{"formula": "FeMnTe4As4", "sg": "I-4m2", "xc": "ML-r²SCAN+rVV10", "remark": "without LO-TO splitting", "ω_max(Γ) [1/cm]": 254}